Within ML-DFT-PBEsol, the (111) surface of Y5Zr6NbS12 in P4/mmm is found to have a surface energy σ of 0.97 J/m².